Calculated results with some random noise added

crystal & case & theory & remark & energy of the +6/+5 transition above the valence band top [eV] \\
\hline
m-HfO2 & N occupying one O site as a nearest neighbour of an empty O lattice site & approximate HSE06 & N_O–v_O(+6) may not be converged; the host may rearrange around N_O–v_O(+5) & 1.42 \\